{"formula": "SrAl₂As₂O₇", "sg": "R3̄, No. 148", "case": "neutral vacancy on the O sublattice, O-rich conditions", "xc": "ML-r²SCAN", "formation energy E_f [eV]": 4.4}
{"formula": "CdSiP₂ chalcopyrite", "case": "neutral vacancy on the Cd sublattice, Cd-rich conditions", "xc": "ML-r²SCAN", "formation energy E_f [eV]": 3.2}
{"formula": "YbSiF₇", "sg": "P2₁, No. 4", "case": "neutral vacancy on the Si sublattice, Si-rich conditions", "xc": "ML-r²SCAN", "formation energy E_f [eV]": 15.2}
{"formula": "CaAgGe", "sg": "C2/m, No. 12", "case": "neutral vacancy on the Ca sublattice, Ca-rich conditions", "xc": "ML-r²SCAN", "formation energy E_f [eV]": 2.8}